Estimated by a model fitted to DFT

crystal & system & functional & result \\
\hline
rutile TiO2 & complex of Mn at an interstitial site and one H atom in an interstitial position at nearest-neighbour separation & ML-predicted HSE06 & association energy for H_i(+1) + Mn_i(0) → H_i–Mn_i(+1) 0.18 eV \\
β-Ga2O3 & nearest-neighbour pair of Li at an interstitial site and Ga at an interstitial site & estimated HSE06 & complex binding energy for total charge 0 -0.02 eV \\